Machine-learning estimates for materials that may not exist (not calculations)

- Y₄SiC₂Ge [Cm, No. 8]: ML-r²SCAN C11 172 GPa
- MnTiPO [Pmc2₁, No. 26]: ML-r²SCAN C11 164 GPa